Machine-learning estimates, not calculations

{"formula": "monoclinic HfO2", "case": "W_Hf-Li_i complex", "xc": "ML-estimated HSE06", "binding energy (attraction positive) for W_Hf(-1) + Li_i(-1) → W_Hf–Li_i(-2) [eV]": 1.1}
{"formula": "3C-SiC", "case": "C substituting for Si with Fe at an interstitial site as its nearest neighbour", "xc": "ML-HSE06", "reaction energy gain for C_Si(0) + Fe_i(0) → C_Si–Fe_i(0) [eV]": 1.17}
{"formula": "wurtzite ZnO", "case": "complex of a N_O substitution and S at an O site", "xc": "surrogate HSE06", "equilibrium binding energy at mid-gap [eV]": 0.19}
{"formula": "cubic BAs", "sg": "F-43m", "case": "complex of F substituting for As and Mg substituting for B", "xc": "ML-estimated HSE06", "pair binding energy at total charge +1 [eV]": 2.79}
{"formula": "zinc-blende InP", "case": "arsenic at an indium site next to an extra, interstitial carbon atom", "xc": "surrogate HSE06", "binding energy of the pair in charge state 0 [eV]": 1.53}
{"formula": "hafnon, HfSiO4", "case": "Be_Si-P_Si pair", "xc": "ML-estimated HSE06", "energy gain upon Be_Si(0) + P_Si(+1) → Be_Si–P_Si(+1) [eV]": 0.2}
{"formula": "bixbyite In2O3", "sg": "Ia-3", "case": "Hf-on-In substitution and one Ba atom in place of a host In atom side by side", "xc": "ML-HSE06", "stabilization energy of the pair in Ba_In(-1) + Hf_In(+1) → Ba_In–Hf_In(0) [eV]": 0.54}
{"formula": "bixbyite Sc2O3", "case": "complex of the Ni interstitial and substitutional N on the O site at nearest-neighbour separation", "xc": "ML-estimated HSE06", "binding energy for N_O(-1) + Ni_i(+2) → N_O–Ni_i(+1) [eV]": 1.53}
{"formula": "cubic CdTe", "case": "I_Te-In_Cd complex", "xc": "ML-estimated HSE06", "binding energy (positive if they attract) (Fermi level at mid-gap) [eV]": -0.32}
{"formula": "diamond-cubic Ge", "sg": "Fd-3m", "case": "interstitial O next to a single C interstitial", "xc": "ML-HSE06", "energy lowering upon pairing, C_i(0) + O_i(0) → C_i–O_i(0) [eV]": 1.26}
{"formula": "β-Si3N4", "case": "Mg on Si's site next to interstitial Li", "xc": "ML-predicted HSE06", "defect-pair binding energy for Mg_Si(0) + Li_i(+1) → Mg_Si–Li_i(+1) [eV]": 0.54}
{"formula": "wurtzite GaN", "case": "nearest-neighbor pair of a Ga atom at an interstitial site and interstitial Co", "xc": "surrogate HSE06", "binding energy in the neutral charge state [eV]": 0.67}
{"formula": "rutile GeO2", "sg": "P42/mnm", "case": "F_O-Te_O complex", "xc": "surrogate HSE06", "defect-pair binding energy for F_O(+1) + Te_O(+2) → F_O–Te_O(+3) [eV]": -0.18}
{"formula": "2H-WSe2", "case": "Mg_W-Mg_W complex", "xc": "ML-predicted HSE06", "binding energy for E_F pinned at mid-gap [eV]": 0.7}
{"formula": "hexagonal La2O3", "case": "Ge on La's site next to interstitial N", "xc": "ML-HSE06", "binding energy of the 0 complex [eV]": 1.04}
{"formula": "diamond cubic Si", "sg": "Fd-3m", "case": "complex of an extra, interstitial Fe atom and an extra, interstitial Si atom", "xc": "surrogate HSE06", "binding energy of the complex formed via Fe_i(0) + Si_i(-1) → Fe_i–Si_i(-1) [eV]": 1.55}